# Properties predicted by machine learning for possibly hypothetical materials

F₄GaNa in P2₁2₁2₁, orthorhombic | ML-r2SCAN+rVV10 | mean phonon frequency: 285 cm⁻¹
Cs7Au3O2 in R-3 | ML-r2SCAN | E_coh: 2.40 eV/atom
LaInO₃(001) [Pnma]/ZnP₂(001) [P4₃2₁2] heterojunction | ML-r2SCAN+rVV10 with HSE06 band edges | electron barrier from ZnP₂ into LaInO₃: 0.39 eV
CrRu₅Zr₆ in Cmmm, orthorhombic | ML-r2SCAN | ε2^inter(5 eV): 13.8